CuAlSiTe4 (I-4, No. 82); ML-r2SCAN; mh* (ab plane): 0.5 m₀